These calculated values have been blurred a little, so none is exact.

Estimated lowest energy found relative to the nearest pair (charge -4, 3.84 Å apart) for the complex formed by a carbon substitutional on oxygen and a barium substitutional on hafnium (C_O–Ba_Hf) in monoclinic HfO2 (approximate r2SCAN): about -1.45 eV.
Method: approximate r2SCAN; property: lowest energy found relative to the nearest pair (charge -2, 4.7 Å apart); structure: O on As's site next to a vacancy of Ga in zinc-blende GaAs (F-43m); value: 1.02 eV.
For the complex formed by a nitrogen substitutional on oxygen and an aluminum substitutional on hafnium (N_O–Al_Hf) in monoclinic HfO2 (P2_1/c), the lowest energy found relative to the nearest pair (charge -2, 4.49 Å apart) at the approximate r2SCAN level of theory is -0.21 eV.
The approximate r2SCAN number for the lowest energy found relative to the nearest pair (charge +1, 3.65 Å apart) of the complex formed by a titanium substitutional on gallium and a sulfur substitutional on oxygen (Ti_Ga–S_O) in monoclinic Ga2O3 is about -0.3 eV.
Within approximate r2SCAN, the lowest energy found relative to the nearest pair (charge -1, 4.52 Å apart) for the complex formed by a titanium substitutional on zirconium and a nitrogen substitutional on oxygen (Ti_Zr–N_O) in monoclinic ZrO2 (P2_1/c) comes to 0.1 eV.
With exchange and correlation described by approximate r2SCAN, the lowest energy found relative to the nearest pair (charge -3, 3.26 Å apart) for the complex formed by a hafnium vacancy and a fluorine substitutional on oxygen (V_Hf–F_O) in orthorhombic HfO2 (Pca2_1) (remark: F_O–v_Hf can rearrange into a lower defect) is about 1.0 eV.
Approximate r2SCAN lowest energy found relative to the nearest pair (charge -1, 4.04 Å apart) for the complex formed by a titanium substitutional on hafnium and a nitrogen substitutional on oxygen (Ti_Hf–N_O) in hafnon (HfSiO4): 0.66 eV.
With approximate r2SCAN, the lowest energy found relative to the nearest pair (charge 0, 3.22 Å apart) for the complex formed by a zirconium substitutional on aluminum and a nitrogen substitutional on oxygen (Zr_Al–N_O) in corundum (Al2O3) is 0.1 eV.
[approximate r2SCAN] The lowest energy found relative to the nearest pair (charge +1, 4.64 Å apart) for the complex formed by an oxygen vacancy and a strontium substitutional on lanthanum (V_O–Sr_La) in A-La2O3 is about -0.04 eV.
In the approximate r2SCAN description of Al on Hf's site next to a vacancy of O in monoclinic HfO2 (P21/c), the lowest energy found relative to the nearest pair (charge +1, 4.98 Å apart) is about 0.85 eV.
The approximate r2SCAN result for the lowest energy found relative to the nearest pair (charge -1, 3.92 Å apart) of Al on Ga's site next to N on O's site in InGaZnO4 (P2/m, an ordered alloy) is -0.01 eV.
Here the lowest energy found relative to the nearest pair (charge -2, 4.01 Å apart) for the complex formed by aluminum on a lattice site and aluminum on a lattice site (Al_Ge–Al_Ge) in diamond-cubic Ge (Fd-3m) is given by approximate r2SCAN as about -0.63 eV.
If approximate r2SCAN is used for F on O's site next to Si on In's site in bixbyite In2O3 (Ia-3), the resulting lowest energy found relative to the nearest pair (charge +2, 4.34 Å apart) is about 0.75 eV.
This section concerns the complex formed by a silicon substitutional on aluminum and a silicon substitutional on aluminum (Si_Al–Si_Al) in B3 AlAs, whose lowest energy found relative to the nearest pair (charge +2, 5.68 Å apart) in approximate r2SCAN is about -0.1 eV.
For reference, the approximate r2SCAN lowest energy found relative to the nearest pair (charge -1, 3.61 Å apart) for the complex formed by a nitrogen substitutional on carbon and a magnesium substitutional on silicon (N_C–Mg_Si) in 4H-SiC is about 1.09 eV.
